Compound  Space group  Case  Method  Mean lattice thermal conductivity with one isotope of each element at 300 K by the Boltzmann equation in r2SCAN [W/(m K)]
KCu3Sn3Mo3P6S5  P3m1  temperature: 300  ML-r2SCAN+rVV10  6
NaTa3O8  P21/c  -  ML-DFT-r2SCAN  4